# Approximate values from a learned model for possibly hypothetical materials (not simulated directly)

Within ML-r2SCAN+rVV10, the 1L-WSSe (S side down)/Ag (100) interface is found to have an unrelaxed interfacial cleavage energy of 0.7 J/m². Zn2Au9Sc3 in Immm, No. 71 was studied in ML-r2SCAN meta-GGA, where its E_form equals -0.5 eV/atom. Within ML-r2SCAN+rVV10, a (010) slab of CoCaB4 in Cmmm, No. 65 is found to have an electron work function of 3.0 eV. MgAgSiTe3 in C2/m, No. 12 was studied in ML-HSE06 hybrid DFT, where its predicted VBM–CBM gap equals 1.6 eV. CdAg2SiTe2Se2 in P1, No. 1 was studied in ML-r2SCAN meta-GGA, where its G-modulus equals 14 GPa. A (100) slab of GaFe2 in I4/mcm, No. 140 was studied in ML-r2SCAN meta-GGA, where its electron work function equals 4.3 eV. Within ML-r2SCAN+rVV10, amorphous Ni65Ti18Al11La6 oxide (remark: a learned potential made the glass) is found to have a Young's modulus of 112 GPa. 2L-YTe3 was studied in ML-r2SCAN+rVV10 (remark: this method failed a lab check), where its work of adhesion (W_ad) equals 0.38 J/m². Within ML-HSE06 hybrid DFT, Hf7SnO16 in Pmmm, No. 47 is found to have a predicted VBM–CBM gap of 4.6 eV. Within ML-r2SCAN+U, VRaO3 in R-3, No. 148 is found to have a K_0 of 106 GPa. PrPdF7 in P-1 was studied in ML-r2SCAN meta-GGA (remark: without LO-TO splitting), where its highest Γ-point phonon frequency equals 633 cm^-1. β-Al0.75In0.25GaO3/β-Al0.75In0.5Ga0.75O3 on β-Al0.25In0.25Ga1.5O3(010) was studied in an ML model of a dielectric-dependent hybrid + spin-orbit coupling (remark: this method failed a lab check), where its electron barrier from β-Al0.75In0.25GaO3 into β-Al0.75In0.5Ga0.75O3 equals -0.5 eV. Within ML-r2SCAN+rVV10 with HSE06 band edges, Ir (001) deposited on Si-terminated La2SiO5 (010) (X1 oxyorthosilicate structure) is found to have an n-type barrier height of 2.9 eV. amorphous Bi39Ba34La27 oxide was studied in ML-r2SCAN+rVV10 (remark: a learned potential made the glass), where its density equals 6.5 g/cm³. the 1L-WS2/HfTe2 interface was studied in ML-r2SCAN+rVV10 with HSE06 band edges (remark: this method failed a lab check), where its n-type barrier height equals 1.1 eV. the junction between β-AlGaO3 and β-Al1.5In0.25Ga0.25O3 on a (001) β-Al1.5In0.5O3 substrate was studied in an ML model of a dielectric-dependent hybrid + spin-orbit coupling (remark: this method failed a lab check), where its hole barrier from β-AlGaO3 into β-Al1.5In0.25Ga0.25O3 equals 0.2 eV. amorphous Ru63In23Si14 oxide was studied in ML-r2SCAN+rVV10 (remark: a learned potential made the glass), where its Young's modulus equals 88 GPa. RuZn3 on a 4H-SiC (000-1) substrate was studied in ML-r2SCAN with HSE06 band edges (remark: this method failed a lab check), where its n-type barrier height equals 1.3 eV. Within ML-r2SCAN meta-GGA, BaCuSi4O10 in P4/ncc (at 300 K) is found to have an isotopically pure lattice thermal conductivity of 1.5 W/m-K. HfSi3S8 in P2_1, No. 4 was studied in ML-r2SCAN and r2SCAN+rVV10, where its high-frequency relative permittivity equals 5.2. Within ML-r2SCAN+rVV10, Na2SiTe2Se in Cmc21 is found to have a G-modulus of 7 GPa. Within ML-r2SCAN+rVV10 with HSE06 band edges, an InGaN2 (100) (Pmc2_1) [wurtzite (11-20)]/Ga2AsP (100) (P-4m2) [zincblende (110)] stack, coincidence cell 4 is found to have a hole barrier from InGaN2 into Ga2AsP of -0.9 eV. MoAl5 on CdTe(110) was studied in ML-r2SCAN meta-GGA, where its interfacial energy equals 1.1 J/m². PdMo3Mn4O14 in R-3m, No. 166 was studied in ML-r2SCAN+U, where its average linear thermal expansion coefficient at 300 K equals 10 ppm/°C. Within ML-r2SCAN meta-GGA, SnCdCuLiTe4 in I-4, No. 82 (temperature: 300) is found to have a direction-averaged phonon thermal conductivity of the isotopically pure crystal at 300 K from the Boltzmann transport equation with r2SCAN of 4 W/m-K. Within ML-r2SCAN meta-GGA, an isolated Pt solute atom in face-centered cubic rhodium metal is found to have an E_sol relative to the pure solute element of -0.1 eV. Within ML-r2SCAN+rVV10, C10H12N4O5 in P-1 is found to have a hole mass of 11 m0. Ru2SrGe2 in Fddd, No. 70 was studied in ML-r2SCAN meta-GGA, where its G-modulus equals 41 GPa. P4/mmm TiAl(001) on P63mc AlN(10-10) was studied in ML-r2SCAN+rVV10 with HSE06 band edges (remark: this method failed a lab check), where its n-type barrier height equals 2.4 eV. MoW2Se4S2 in R3m, No. 160 was studied in ML-HSE06+D3, where its predicted VBM–CBM gap equals 1.1 eV. Within ML-HSE06 hybrid DFT, AgMnSe2O8 in C2/m, No. 12 is found to have a predicted VBM–CBM gap of 2.0 eV. LiCrSnS4 in Imma was studied in ML-r2SCAN and PBEsol+U, where its ε_s equals 12.